Estimates from a network trained on simulations for known or invented materials

amorphous SiO$_{2}$/HfO$_{2}$ stack with an oxide layer whose cations are 50% terbium and 50% titanium by ML-r2SCAN (remark: a learned potential made the glass; this method failed a lab check; the HfO2 is largely crystalline) -> threshold voltage shift ΔV$_{th}$ -0.205 V
amorphous SiO2/HfO2 with an oxide layer of 75% Ca and 25% Tb by ML-r2SCAN (remark: a learned potential made the glass; this method failed a lab check; the HfO2 is largely crystalline) -> threshold voltage shift ΔV$_{th}$ -0.773 V
amorphous SiO$_{2}$/HfO$_{2}$ stack with an oxide layer whose cations are 75% scandium and 25% uranium by ML-r2SCAN (remark: a learned potential made the glass; this method failed a lab check; the HfO2 is largely crystalline) -> threshold voltage shift ΔV$_{th}$ -0.141 V
amorphous SiO$_{2}$/HfO$_{2}$ stack with an oxide layer whose cations are 75% lanthanum and 25% scandium by ML-r2SCAN (remark: a learned potential made the glass; this method failed a lab check; the HfO2 is largely crystalline) -> threshold voltage shift ΔV$_{th}$ -0.540 V
a-SiO$_{2}$/samarium oxide/a-HfO$_{2}$ heterostructure by ML-r2SCAN (remark: a learned potential made the glass; this method failed a lab check; the HfO2 is largely crystalline) -> threshold voltage shift ΔV$_{th}$ -0.492 V
amorphous SiO$_{2}$/HfO$_{2}$ with a dipole layer of V oxide (3.6×10¹⁴ cations/cm²) by ML-r2SCAN (remark: a learned potential made the glass; this method failed a lab check; the HfO2 is largely crystalline) -> threshold voltage shift ΔV$_{th}$ -0.233 V
amorphous SiO$_{2}$/HfO$_{2}$ stack with an oxide layer whose cations are 50% niobium and 50% phosphorus by ML-r2SCAN (remark: a learned potential made the glass; this method failed a lab check; the HfO2 is largely crystalline) -> threshold voltage shift ΔV$_{th}$ -0.383 V
amorphous SiO$_{2}$/HfO$_{2}$ stack with an oxide layer whose cations are 50% dysprosium and 50% tantalum by ML-r2SCAN (remark: a learned potential made the glass; this method failed a lab check; the HfO2 is largely crystalline) -> threshold voltage shift ΔV$_{th}$ -0.175 V